At the ML-r²SCAN level, hexagonal W₂Rh₃Ir₃ (P6̄m2) shows a plasma frequency ωp of 4.58 eV.
At the ML-r²SCAN level, tetragonal Ba₂VGa (P4/mmm) shows a plasma frequency ωp of 2.51 eV.
According to ML-r²SCAN, Ba2Sr4In3Si (P-4m2) has a plasma frequency ωp of 2.21 eV.
According to ML-r²SCAN, orthorhombic La₂CoNi (Amm2) has a plasma frequency ωp of 2.75 eV.
At the ML-r²SCAN level, orthorhombic CuAu₆In (Amm2) shows a plasma frequency ωp of 7.46 eV.
At the ML-r²SCAN level, monoclinic InZn₇ (C2/m) shows a plasma frequency ωp of 8.46 eV.
According to ML-r²SCAN, Y3Ti6Zn9FeRh (Pmmm) has a plasma frequency ωp of 2.10 eV.
According to ML-r²SCAN, cubic Co₂₀Pd₃B₆ (Fm3̄m) has a plasma frequency ωp of 2.89 eV.